Values estimated by a neural network (not calculations).

| Compound | Symmetry | Method | Remark | Result |
|---|---|---|---|---|
| rhombohedral Na3Ag3As2 | R-3m, no. 166 | ML-r2SCAN | - | effective mass of holes 0.42 m0 |
| amorphous Sb37La10In16Se37 | - | ML-r²SCAN with HSE06's shift | a learned potential made the glass; this method failed a lab check | predicted Tauc band gap 0.66 eV |